Estimated by a model fitted to DFT

film of ScGe(001) (Cmcm) on CrB4(101) (Pnnm) / ML-predicted r2SCAN+rVV10 / work of separation: 2.48 J/m²